Surrogate-model predictions

1. HfZrO4 in Pc, Mg on Hf's site next to interstitial Mn, an ordered alloy: ML-DFT-HSE06 binding energy (positive if they attract) (Mg_Hf(-2) + Mn_i(+2) → Mg_Hf–Mn_i(0)) 1.61 eV
2. AlAs, O-W pair (OAs–WAl): surrogate DFT-HSE06 binding energy (positive if they attract) (O_As(-1) + W_Al(0) → O_As–W_Al(-1)) 1.25 eV